Machine-learning estimates, not calculations

ferroelectric orthorhombic HfO2, pair made of a vacancy on the Hf sublattice and substitutional Ag on the Hf site by surrogate hybrid DFT (HSE06) → E_bind (neutral pair from neutral constituents, energy cost of separating the pair) 1.24 eV